Machine-learning estimates, not calculations

Task: estimate the estimated HSE06 result for a complex of phosphorus in place of one hafnium atom and silicon on the oxygen site in monoclinic HfO2 (P21/c) (remark: shallow levels aren't counted).
Answer: transition level above valence band (+5/+3) 2.27 eV

Q: What does estimated HSE06 give for the Al_C-Te_Si complex in 4H-SiC (P63mc) (remark: shallow levels aren't counted)?
A: The E(+2/+1) − E_VBM is 0.5 eV.

Task: estimate the estimated HSE06 result for an O interstitial beside Na in place of one Ga atom in β-Ga2O3 (remark: shallow levels aren't counted).
Answer: transition level above valence band (+1/0) 1.08 eV

Task: estimate the ML-HSE06 result for interstitial H in the first coordination shell of the Cu-on-Ga substitution in wurtzite GaN (remark: shallow levels aren't counted).
Answer: thermodynamic charge transition level (0/-1) from the valence band 1.01 eV